Estimates from a network trained on simulations for materials that may not exist:

1. Pd1 Pt4 Sn3 Sr2 (space group P-4m2): ML-r2SCAN reflectance (550 nm) 53.0 %
2. F4 In2 O1 (space group Pmc2_1): ML-r2SCAN volume 12.5 Å³/atom
3. Ba2Au6MnGe (space group Pc): ML-r2SCAN reflectance (550 nm) 50.4 %
4. Ir3 O4 (space group Pbam): ML-r2SCAN vibrational free energy (100 K) 65.9 meV/atom
5. Co5 O24 Ra6 Si6 Zn1 (space group P1): ML-r2SCAN+U shifted to the HSE06 gap birefringence at 589 nm 0.0143
6. Al3 Ga1 Hf6 Mn12 Zr2 (space group P2_1): ML-r2SCAN resistivity times mean free path along worst axis 55 ×10⁻¹⁶ Ω m²
7. Ca3 Li1 O6 Ru1 (space group R-3c), at 300 K: ML-r2SCAN lattice thermal conductivity in 100 nm grains 2.66 W/(m K)
8. In(101)/ZnTiO3(0001): ML-r2SCAN+rVV10 (remark: this method failed a lab check) contact angle 53 degrees